Machine-learning estimates, not calculations

formula  space group  system  method  remark  result
m-HfO<sub>2</sub>  -  F<sub>O</sub>-Co<sub>i</sub> associate  ML-HSE06  shallow levels aren't counted  charge-state transition level (+/0) referenced to the VBM 4.7 eV
Si-I  -  substitutional P paired with an interstitial vanadium atom  ML-predicted HSE06  -  binding energy (positive means attraction) for P<sub>Si</sub><sup>+</sup> + vanadium<sub>i</sub><sup>+</sup> ⇌ (P<sub>Si</sub>-vanadium<sub>i</sub>)<sup>2+</sup> -0.3 eV
4H-SiC  -  Cl<sub>C</sub>-N<sub>i</sub> associate  ML-estimated HSE06  -  binding energy (positive means attraction) for Cl<sub>C</sub><sup>-</sup> + N<sub>i</sub><sup>-</sup> ⇌ (Cl<sub>C</sub>-N<sub>i</sub>)<sup>2-</sup> 1.05 eV
zinc-blende GaSb  F-43m  B<sub>Ga</sub>-C<sub>i</sub> associate  ML-estimated HSE06  -  binding energy (positive means attraction) for B<sub>Ga</sub><sup>0</sup> + C<sub>i</sub><sup>0</sup> ⇌ (B<sub>Ga</sub>-C<sub>i</sub>)<sup>0</sup> 0.74 eV
rhombohedral LaAlO<sub>3</sub>  -  Sn<sub>La</sub>-Ta<sub>La</sub> associate  ML-HSE06  -  binding energy (positive means attraction) for Sn<sub>La</sub><sup>-</sup> + Ta<sub>La</sub><sup>-</sup> ⇌ (Sn<sub>La</sub>-Ta<sub>La</sub>)<sup>2-</sup> 0.25 eV
β-Si<sub>3</sub>N<sub>4</sub>  P6<sub>3</sub>/m  Ga interstitial migration, q = -1  ML-predicted r²SCAN  -  migration barrier 0.21 eV
wurtzite ZnO  P63mc  C on O's site next to Ti on Zn's site  ML-predicted HSE06  -  binding energy (positive means attraction) for neutral pair from neutral constituents 2.14 eV
α-GaN  -  Sc<sub>Ga</sub>-Ti<sub>Ga</sub> associate  ML-predicted HSE06  -  binding energy (positive means attraction) for n-type limit, E<sub>F</sub> = E<sub>c</sub> 0.13 eV
sphalerite ZnSe  -  Br<sub>Se</sub>-P<sub>Se</sub> associate  ML-predicted HSE06  -  binding energy (positive means attraction) for Br<sub>Se</sub><sup>+</sup> + P<sub>Se</sub><sup>-</sup> ⇌ (Br<sub>Se</sub>-P<sub>Se</sub>)<sup>0</sup> 0.46 eV
θ-Al<sub>2</sub>O<sub>3</sub>  C2/m  diffusion of the Ta<sub>Al</sub>-V<sub>Al</sub> complex, q = -1  ML-estimated HSE06  -  migration barrier 2.84 eV
β-Ga2O3  C2/m  Be on Ga's site next to Ta on Ga's site  ML-predicted HSE06  shallow levels aren't counted  charge-state transition level (+/0) referenced to the VBM 3.81 eV
InGaZnO4  P2/m  Be on Ga's site next to W on In's site, an ordered alloy  estimated HSE06  -  binding energy (positive means attraction) for Be<sub>Ga</sub><sup>-</sup> + W<sub>In</sub><sup>+</sup> ⇌ (Be<sub>Ga</sub>-W<sub>In</sub>)<sup>0</sup> 0.34 eV
BN  F-43m  In on B's site next to S on N's site  surrogate HSE06  -  binding energy (positive means attraction) for p-type limit, E<sub>F</sub> = E<sub>v</sub> -0.76 eV
monoclinic ZrO2  P21/c  Mg on Zr's site next to interstitial N  ML-HSE06  -  binding energy (positive means attraction) for Mg<sub>Zr</sub><sup>2-</sup> + N<sub>i</sub><sup>-</sup> ⇌ (Mg<sub>Zr</sub>-N<sub>i</sub>)<sup>3-</sup> -0.04 eV
HfZrO<sub>4</sub>  Pc  As<sub>O</sub>-Ti<sub>Zr</sub> associate, ordered mixed crystal  surrogate HSE06  shallow levels aren't counted  charge-state transition level (+/−) under the CBM 2.94 eV
bixbyite In<sub>2</sub>O<sub>3</sub>  -  Ga<sub>O</sub>-Mn<sub>In</sub> associate  ML-HSE06  shallow levels aren't counted  charge-state transition level (5+/3+) referenced to the VBM 1.27 eV
zinc-blende AlAs  F-43m  S interstitial migration, q = +2  ML-HSE06  -  migration barrier 1.39 eV
alpha-quartz GeO<sub>2</sub>  P3<sub>1</sub>21  Si<sub>Ge</sub>-Zn<sub>Ge</sub> associate  ML-estimated HSE06  shallow levels aren't counted  charge-state transition level (+/0) referenced to the VBM 0.7 eV
cubic diamond (C)  -  Si<sub>C</sub>-Cl<sub>i</sub> associate  ML-estimated HSE06  -  binding energy (positive means attraction) for p-type limit, E<sub>F</sub> = E<sub>v</sub> 0.32 eV
cubic Y<sub>2</sub>O<sub>3</sub>  Ia-3  C<sub>Y</sub>-Zn<sub>Y</sub> associate  ML-predicted HSE06  -  binding energy (positive means attraction) for C<sub>Y</sub><sup>+</sup> + Zn<sub>Y</sub><sup>+</sup> ⇌ (C<sub>Y</sub>-Zn<sub>Y</sub>)<sup>2+</sup> 1.39 eV
cubic Sc<sub>2</sub>O<sub>3</sub>  -  B<sub>Sc</sub>-Nb<sub>Sc</sub> associate  estimated HSE06  shallow levels aren't counted  charge-state transition level (0/−) referenced to the VBM 5.11 eV
diamond-cubic Ge  Fd-3m  B on Ge's site next to O on Ge's site  surrogate HSE06  shallow levels aren't counted  charge-state transition level (0/−) referenced to the VBM 0.59 eV
zinc-blende GaAs  -  Nb<sub>Ga</sub>-S<sub>As</sub> associate  ML-HSE06  -  binding energy (positive means attraction) for Nb<sub>Ga</sub><sup>+</sup> + S<sub>As</sub><sup>+</sup> ⇌ (Nb<sub>Ga</sub>-S<sub>As</sub>)<sup>2+</sup> -0.2 eV
w-AlN  -  Fe<sub>Al</sub>-Be<sub>i</sub> associate  ML-estimated HSE06  shallow levels aren't counted  charge-state transition level (2+/+) referenced to the VBM 1.48 eV